Surrogate-model predictions

| Formula | Theory | Ideal work of separation (W_sep) [J/m²] |
|---|---|---|
| film of orthorhombic Pd3B(001) on cubic cobalt monosilicide (110) | surrogate r2SCAN+rVV10 | 3.2 |